Every entry in this file is a machine-learned estimate of what the listed functional would return, not a calculated or measured result. Some random noise has been added.

Density functional theory with ML-estimated HSE06 puts the binding energy (neutral pair relative to its separate neutral parts, positive if bound) for interstitial Pt in the first coordination shell of one Sn atom in place of a host Y atom in bixbyite Y2O3 at 1.6 eV.
Next is Zn on the Ge sublattice at the TaSi2/Ge(111) interface (remark: an idealized interface), where ML-estimated r2SCAN puts the segregation energy per dopant atom at about -0.8 eV.
Entry for one Cr atom in an interstitial position and the Sc_i defect on neighbouring sites in monoclinic ZrO2 (remark: all defects neutral): ML-estimated HSE06 defect-defect binding energy = about -0.41 eV.
System: an extra W atom between lattice sites and substitutional Ta in adjacent positions in the Ge lattice; functional: ML-estimated HSE06; binding energy (neutral pair relative to its separate neutral parts, positive if bound): about 1.7 eV.
When the Ag(001)/CaF2(111) (fluorite structure) stack with H at a coverage of 1/3 ML between the layers (remark: this method failed a lab check: a work of adhesion's change between two substrates) is treated with ML-estimated r2SCAN+rVV10, the work of adhesion (energy per area to part the interface into relaxed surfaces, leaving the impurity where the energy is lower) is 0.3 J/m².
For substitutional As on the Si site at the TaGe2/Si(001) interface (remark: an idealized interface), the minimum segregation energy (interface minus semiconductor interior, at the most favourable site) at the ML-estimated r2SCAN level of theory is -0.5 eV.
